cubic lead sulfide (110) on a tetragonal lead titanate (100) substrate by ML-r2SCAN+rVV10 (remark: this method failed a lab check) -> separation work 0.75 J/m^2